Values estimated by a neural network:

PtTe2(0001) [P-3m1] on Al2O3(0001) [R-3c] by ML-r2SCAN+rVV10 with HSE06 band edges (remark: this method failed a lab check) -> electron barrier height 5.32 eV
tetragonal BeZnSi2As4 (space group I-4), arsenic monovacancy by ML-DFT-HSE06 (remark: further charges may be stable) -> acceptor ionization energy (0/−1) 0.80 eV
(001) orthorhombic BaCd2As2 surface (space group Pnma), from the bulk band edges by ML-DFT-r2SCAN -> ionization potential 3.70 eV
(100) tetragonal Rb3MnF5 surface (space group I4/mcm), from the bulk band edges by ML-DFT-HSE06 -> ionization potential 5.09 eV